Task: estimate the ML-DFT-HSE06 result for triclinic C4FeK3N4O2 [P-1].
Answer: clamped-ion dielectric permittivity ε(∞) 2.49

Q: What does ML-DFT-r2SCAN give for the (001) face of tetragonal LaNaNb2O7 [I-4m2]?
A: The ionisation energy is 5.70 eV.